Note: every value here is a machine-learned estimate of the named method's result; none was calculated or measured. Some random noise has been added.

Estimated incremental interstitial binding energy for the P3V complex in Ge (Fd-3m) with the H interstitial attached (remark: all defects neutral) (ML-predicted HSE06): 2.07 eV.
For interstitial Au attached to the vacancy-dopant cluster Zn3V in Si (remark: all defects neutral), we find the ML-predicted HSE06 interstitial-to-cluster binding energy to be about 4.2 eV.
The total association energy (energy released when the vacancy and all dopants come together, all species neutral) for a monovacancy with one As and two Ga substituted in its first shell in Si (Fd-3m), according to ML-predicted HSE06, is 4.91 eV.
For a system consisting of SiGe, ordered as zinc blende (the real alloy is random) with Mn occupying one Si site sitting right next to an extra Co atom between lattice sites, the ML-predicted HSE06 pair binding energy (neutral charge states, negative if unbound) is 2.1 eV.
Estimated pair binding strength (energy by which the neutral pair lies below its separate neutral constituents) for a complex of Pt at an interstitial site and Ag on the Si sublattice at nearest-neighbour separation in SiGe (ML-predicted HSE06): 1.3 eV.
In the case of silicon with Mo on the Si sublattice sitting right next to one As atom in place of a host Si atom, the pair binding strength (energy by which the neutral pair lies below its separate neutral constituents) from ML-predicted HSE06 is 1.6 eV.
Here the pair binding energy (neutral charge states, negative if unbound) for an extra S atom between lattice sites with the Al-on-Ge substitution as its nearest neighbour in SiGe, ordered as zinc blende (the real alloy is random) is given by ML-predicted HSE06 as 0.81 eV.
